# Estimates from a network trained on simulations for real and hypothetical materials (not simulated directly)

crystal  space group  functional  largest spin moment within a sphere [μB]
CaCoPdP2  I-4m2  ML-DFT-r2SCAN  1.5